Estimates, from a fitted model

For each compound: ML-estimated bandgap [electron-volts]; ML-estimated Debye temperature [K]; ML-estimated modulus of elasticity [GPa]; ML-estimated melting point [K]; ML-estimated enthalpy of formation ΔH_f [eV/atom]
CuNa2O6S2 | 2.99 341 45 780 -1.61
H2O13Sn6 | 3.70 468 200 1700 -1.79
Gd0.98Nd0.01Tb0.0085S0.0015GaO3 | 5.43 485 220 2000 -3.08
Ta2Bi2PbO9 | 3.21 335 160 1500 -2.19
Cs2RbVBr6 | 2.09 118 16 860 -1.74
SH0.02F3.98 | 6.65 160 9 140 -1.66
C2221 RbCuBr3 | 1.75 135 19 710 -1.13
Tl1.4K0.6S | 1.59 124 23 810 -0.64
Fe1.9Co0.1Mo3O8 | 1.11 433 150 1600 -1.86
LiMg2GaS4 | 4.19 363 55 1400 -1.45
CuGe2K4O7 | 2.81 322 53 1300 -1.87
Bi4NaNb3O12 | 3.05 323 110 1400 -2.09
Si0.95Al0.05 | 0.91 574 130 1300 0.00
GaC0.952S0.952N0.99Cl0.01 | 3.85 235 32 700 -0.10
Ta0.8TlBiP1.2S7 | 1.54 191 37 1000 -0.54
Ti0.04Mn0.96Cr2O4 | 2.72 556 180 2300 -2.36
LiIn3F10 | 6.83 318 65 1100 -2.80
Gd2Se5Ti | 0.57 248 90 1600 -1.75
Li2S4SnTl2 | 2.32 185 30 910 -0.80
Ta0.8IrSnC0.2 | 1.17 258 180 1900 -0.47
Ca7Cd3O23Se2W3 | 3.86 352 100 1500 -2.40
Br3I2La3PbTe3 | 1.90 152 39 1200 -1.69
Ga1.46Sb0.54Te0.06 | 0.67 221 68 620 -0.11
BiSe0.95Te0.05Br | 1.43 136 29 780 -0.51
P2_1/c Cs0.95K0.05SbSe2 | 1.71 129 21 840 -0.76
Cu2.09Zn1.06Ge0.95Se3.97S0.03 | 1.37 268 75 1100 -0.46
Bi2Se1.48S1.52 | 0.75 178 48 1000 -0.30
PdS6V2 | 0.56 286 61 1200 -0.75
Na2MgGeS4 | 3.57 301 41 1100 -1.19
Be5In2Se8 | 2.82 300 79 1500 -0.79
AlAs0.75Sb0.25 | 1.74 360 100 1700 -0.49
FeSbTe | 0.17 356 170 1300 -0.17